# Predictions of a model fitted to DFT for real and hypothetical materials (not simulated directly)

Compound  Space group  Theory  Static εr
Y2Ge3N4  P-42_1m  ML-DFT (r2SCAN)  21.4